Estimated by a model fitted to DFT

Task: estimate the surrogate r2SCAN+rVV10 result for P21/m ZrTe3(10-1) on Fm-3m Fe3Al(110).
Answer: interfacial work of separation 1.91 J m-2

Q: What does surrogate r2SCAN+rVV10 give for TaN(10-11) (P-6m2) covered by trigonal Ag2F(10-10)?
A: The interfacial work of separation is 3.65 J m-2.

Task: estimate the surrogate r2SCAN+rVV10 result for pyrite-type PdAs2(111) covered by face-centered cubic Ag(111).
Answer: interfacial work of separation 1.83 J m-2

Task: estimate the surrogate r2SCAN+rVV10 result for Pnma Ru2Si(010) on Pna21 LiB3O5(100) (remark: this method failed a lab check: work of separation).
Answer: interfacial work of separation 0.79 J m-2

Q: What does surrogate r2SCAN+rVV10 give for the InTaO4(010)–La(001) interface (remark: this method failed a lab check: a work of adhesion's change between two substrates)?
A: The interfacial work of separation is 2.79 J m-2.

Q: What does surrogate r2SCAN+rVV10 give for the Mo2C(101)–Mg(0001) interface (remark: this method has passed no lab check, and failed one on pairs that react)?
A: The interfacial work of separation is 2.63 J m-2.

Q: What does surrogate r2SCAN+rVV10 give for tetragonal Mn3Ga(001) covered by hexagonal ScB2(11-20)?
A: The interfacial work of separation is 3.5 J m-2.

Task: estimate the surrogate r2SCAN+rVV10 result for trirutile ZnSb2O6(100) covered by cubic YPt3(100) (remark: this method failed a lab check: work of separation).
Answer: interfacial work of separation 2.57 J m-2

Q: What does surrogate r2SCAN+rVV10 give for cubic InP(100) covered by tetragonal Pb2ZrTiO6(110) [perovskite (100)]?
A: The interfacial work of separation is 1.27 J m-2.

Task: estimate the surrogate r2SCAN+rVV10 result for hexagonal Ti2GaC(0001) covered by cubic HfB12(100).
Answer: interfacial work of separation 5.23 J m-2

Q: What does surrogate r2SCAN+rVV10 give for Fm-3m CaS(100) on P42/mnm MgSb2O6(001)?
A: The interfacial work of separation is 1.18 J m-2.

Q: What does surrogate r2SCAN+rVV10 give for antiperovskite Ti3AlC(100) covered by tetragonal BaNb4O6(001)?
A: The interfacial work of separation is 3.53 J m-2.